| Formula | Symmetry | Method | Intrinsic resistivity at 300 K [μΩ cm] |
|---|---|---|---|
| CaGaN3 | No. 191 | ML-PBEsol | 35 |